Approximate values: calculated results with some random noise added.

For a bilayer with PtSSe on top of W0.25Mo0.75Te2, we find the approximate r2SCAN+rVV10 with HSE06 band edges electron barrier from the lower sheet into the upper to be -0.35 eV.
We consider a bilayer with BiI3 on top of PbI2, for which the approximate r2SCAN+rVV10 with HSE06 band edges electron barrier from the lower sheet into the upper is -0.4 eV.
Modelling a bilayer with W0.75Mo0.25S2 on top of MoSeTe with approximate r2SCAN+rVV10 with HSE06 band edges, one finds that the electron barrier from the lower sheet into the upper is about -0.35 eV.
Note on a bilayer with W0.25Mo0.75Te2 on top of HfSe2: electron barrier from the lower sheet into the upper with approximate r2SCAN+rVV10 with HSE06 band edges is about 0.9 eV.
The approximate r2SCAN+rVV10 with HSE06 band edges data give the electron barrier from the lower sheet into the upper for a bilayer with arsenene on top of SnSe as -0.30 eV.
The approximate r2SCAN+rVV10 with HSE06 band edges electron barrier from the lower sheet into the upper for BiTeBr on SnSe2 is about -0.36 eV.
The approximate r2SCAN+rVV10 with HSE06 band edges functional places the electron barrier from the lower sheet into the upper for a bilayer with PdSe2 on top of WSe2 at 0.1 eV.
Based on approximate r2SCAN+rVV10 with HSE06 band edges, the electron barrier from the lower sheet into the upper for a bilayer with HfNI on top of ZrNBr is estimated at 0.7 eV.
Applied to a bilayer with WTeSe on top of WTe2, approximate r2SCAN+rVV10 with HSE06 band edges gives the electron barrier from the lower sheet into the upper as -0.4 eV.
Checked the approximate r2SCAN+rVV10 with HSE06 band edges electron barrier from the lower sheet into the upper for a bilayer with PtSSe on top of SnSb2Te4 and got about 0.32 eV.
Within the approximate r2SCAN+rVV10 with HSE06 band edges approximation, the electron barrier from the lower sheet into the upper for a bilayer with BiOCl on top of TiNBr takes the value about 0.90 eV.
Approximate r2SCAN+rVV10 with HSE06 band edges predicts the electron barrier from the lower sheet into the upper for a bilayer with ZrSe2 on top of W0.25Mo0.75Se2 to be about -1.46 eV.
For the electron barrier from the lower sheet into the upper for a bilayer with MoSTe on top of WSeS, the approximate r2SCAN+rVV10 with HSE06 band edges value is 0.4 eV.
Approximate r2SCAN+rVV10 with HSE06 band edges | a bilayer with ZrNBr on top of phosphorene | electron barrier from the lower sheet into the upper | about -0.77 eV
The value we adopt for the approximate r2SCAN+rVV10 with HSE06 band edges electron barrier from the lower sheet into the upper of a bilayer with ZrSeS on top of W0.75Mo0.25Se2 is about -1.03 eV.
Applied to a bilayer with HfS2 on top of WS2, approximate r2SCAN+rVV10 with HSE06 band edges gives the electron barrier from the lower sheet into the upper as -0.90 eV.
